Estimated by a model fitted to DFT

When a Pm-3m SrMg(110)/Pm-3m TmAu(100) stack is calculated with surrogate r2SCAN+rVV10, the work of separation is 2.1 J/m². We ran surrogate r2SCAN+rVV10 on a Pm-3n Mo3Si(100)/P42/n Zr3Si(100) stack and found that its work of separation is 4.13 J/m². When a P63/mcm Zr5Si3(10-10)/Fm-3m Au(110) stack is calculated with surrogate r2SCAN+rVV10, the work of separation is 3.75 J/m². We ran surrogate r2SCAN+rVV10 on P4/mmm MnGa(001) on Pm-3m SrHg(111) and found that its work of separation is 1.97 J/m². We ran surrogate r2SCAN+rVV10 on an Im-3m Nb(110)/Pm-3m Ca3BiN(110) stack (remark: this method failed a lab check: work of separation) and found that its work of separation is 1.12 J/m². We ran surrogate r2SCAN+rVV10 on a Pnma SnS(100)/Fd-3m C(110) stack and found that its work of separation is 1.23 J/m². We ran surrogate r2SCAN+rVV10 on a P63/mmc Hf(0001)/Pnma Pd3B(010) stack and found that its work of separation is 4.43 J/m². We ran surrogate r2SCAN+rVV10 on a P63/mmc Tm(0001)/R-3m RbYS2(0001) stack (remark: this method failed a lab check: work of separation) and found that its work of separation is 0.28 J/m². We ran surrogate r2SCAN+rVV10 on In(101) deposited on YVO4(110) (remark: this method failed a lab check: a work of adhesion's change between two substrates) and found that its work of separation is 0.45 J/m². When a Pm-3m PdCu3(110)/Pa-3 PdSb2(110) stack is calculated with surrogate r2SCAN+rVV10, the work of separation is 3.01 J/m². When a Fd-3m YIr2(110)/P63/mmc Ti2InN(0001) stack is calculated with surrogate r2SCAN+rVV10, the work of separation is 5 J/m². We ran surrogate r2SCAN+rVV10 on a Pm-3n Nb3Sn(100)/Pm-3m NiAl(110) stack and found that its work of separation is 3.06 J/m².